cubic TiRu(110)/antifluorite Na2Te(111) stack, lattice match 2 | ML-r²SCAN+rVV10 with HSE06 band edges (remark: this method failed a lab check) | electron barrier 0.12 eV
tetragonal TaO2(100)/monoclinic LuTaO4(010) stack | ML-r²SCAN+rVV10 with HSE06 band edges (remark: this method failed a lab check) | electron barrier 0.96 eV
face-centered cubic Pt(100)/cubic SnF3(110) stack | ML-r²SCAN+rVV10 with HSE06 band edges (remark: this method failed a lab check) | electron barrier 1.88 eV
orthorhombic Fe3C(010)/trirutile ZnSb2O6(101) stack | ML-r²SCAN+rVV10 with HSE06 band edges (remark: this method failed a lab check) | electron barrier -0.27 eV